In0.875Al0.125As0.375P0.625/MgS0.4375Se0.5625 on InP(001); ML-HSE06+SOC (remark: this method failed a lab check); ΔEv (first layer relative to the second layer) 1.7 eV